# Learned estimates of DFT results for materials that may not exist

Sr3In2O6 [I4/mmm], Sr(i) diffusion, ion charge: 2, path: the easiest | ML-r²SCAN on a learned potential's paths | migration barrier 0.6 eV
fcc Pb(111) deposited on orthorhombic Au2O3(110) | ML-r²SCAN+rVV10 with HSE06 band edges (remark: this method failed a lab check) | n-type Schottky barrier height 1.2 eV
InSb2P3S12 [P6_3] | ML-r²SCAN+rVV10 | m_e* 1.5 m₀
Co2Zr8MnSb5 [I422] | ML-DFT (r2SCAN) | estimated E_g 0.0 eV
Sr3TiVO7 [I4mm], neutral titanium monovacancy, Ti-rich | ML-r²SCAN+U | E_f 8.8 eV
LaMg2GaO5 [C2/m] | ML-DFT (r2SCAN) | r2SCAN high-frequency relative permittivity 3.7
Co-B-Fe glass (26 at.% B and 13 at.% Fe, balance Co) | ML-DFT (r2SCAN) (remark: a learned potential made the glass) | energy of formation 0.0 eV atom⁻¹
Rh [Fm-3m], dilute La solute | ML-DFT (r2SCAN) | heat of solution with respect to the pure elemental solute 0.4 eV
amorphous SiMgON (28 at.% Si, 14.4 at.% Mg, 31.6 at.% O and 25.9 at.% N) | ML-r²SCAN+rVV10 (remark: a learned potential made the glass) | modulus of elasticity in tension 149 GPa
anti-bixbyite Mg3P2(110)/hexagonal SrTa4O11(10-12) heterojunction | ML-r²SCAN+rVV10 with HSE06 band edges | ΔE_v (Mg3P2 relative to SrTa4O11) 2.8 eV
CsReCl6 [R-3], (11-23) slab | ML-r²SCAN+rVV10 | vacuum work function 5.9 eV
NaGaBr3 [P2_1/m] | ML-r²SCAN+rVV10 | m_e* 1.3 m₀